According to ML-r2SCAN meta-GGA, Sb5CS5 (space group C2/m) has a C66 of 19.8 GPa. According to ML-r2SCAN meta-GGA, Sr2Al7Si (space group P-4m2) has a C66 of 32.6 GPa. At the ML-r2SCAN meta-GGA level, Ca2Au3InSi4 (space group P-4m2) shows a C66 of 29.6 GPa. According to ML-r2SCAN meta-GGA, Mn4Sn2Bi4Ru2Rh (space group Immm) has a C66 of 39.1 GPa. At the ML-r2SCAN meta-GGA level, TiIrAl (space group Imma) shows a C66 of 73.0 GPa. According to ML-r2SCAN meta-GGA, MgTmTaO6 (space group P42nm) has a C66 of 142.4 GPa. According to ML-r2SCAN meta-GGA, Er3SbS6 (space group Cmc21) has a C66 of 22.3 GPa. At the ML-r2SCAN meta-GGA level, MgRu5Fe6 (space group Immm) shows a C66 of 107.7 GPa. At the ML-r2SCAN+U level, LaNaFeO4(O2) (space group P1) shows a C66 of 27.5 GPa. According to ML-r2SCAN meta-GGA, BaSi3NiPd (space group P4mm) has a C66 of 54.3 GPa. According to ML-r2SCAN meta-GGA, ScW2Nb8 (space group C2/m) has a C66 of 39.0 GPa. According to ML-r2SCAN+rVV10, LiFrHVO3 (space group C2) has a C66 of 14.9 GPa. At the ML-r2SCAN meta-GGA level, C2Mg3Pt4 (space group Amm2) shows a C66 of 45.2 GPa. At the ML-r2SCAN+rVV10 level, C4H22Cl3O10Gd (space group P-1) shows a C66 of 11.8 GPa. At the ML-r2SCAN+rVV10 level, YO2 (space group C2/c) shows a C66 of 71.8 GPa. At the ML-r2SCAN meta-GGA level, SrScPt2Al (space group I-4m2) shows a C66 of 40.7 GPa.